* NiGeTe6 [C2/m]: ML-r2SCAN+rVV10 spin polarization of the current 15 %
* Rh7ZnIn2W2 [I4/mmm]: ML-r2SCAN meta-GGA reflectivity (650 nm) 61.0 %
* HfRhScZn [No. 99]: ML-r2SCAN meta-GGA reflectance trough wavelength 401 nm
* SrPt5 [P6/mmm]: ML-r2SCAN meta-GGA maximum Drude plasma frequency 5.81 eV
* F4GeMg [No. 83]: ML-r2SCAN+U m_e*[001] 0.96 m0
* H6Pa2Pb [No. 139]: ML-r2SCAN meta-GGA V/N 11.4 Å3/atom
* GeMgY [No. 139]: ML-r2SCAN meta-GGA density of states at the Fermi level 0.318 per eV per atom
* Ba6Na2Pd [No. 225]: ML-r2SCAN meta-GGA interband imaginary permittivity ε″ at 0.75 eV 35.6
* AlF6La [No. 148]: ML-r2SCAN meta-GGA n_max − n_min 0.015
* Ni7Ti [No. 225]: ML-r2SCAN meta-GGA ρ 8.67 g/cm3
* C3La2N6 [No. 15]: ML-r2SCAN+SOC magnitude of the conduction-band spin splitting 0.0 meV
* Ca6BiAs4 [Cmcm]: ML-r2SCAN+rVV10 ρ 4.14 g/cm3